Compound; Space group; Method; B0 [GPa]
V2B; R-3m; ML-r2SCAN+rVV10; 234
orthorhombic Rh5Ga2Si; Pbam; ML-GGA-PBEsol; 235
monoclinic Rb12LaGe4NbS18; Cm; ML-r2SCAN+rVV10; 21
tetragonal Al2GeS; P-4m2; ML-r2SCAN+rVV10; 70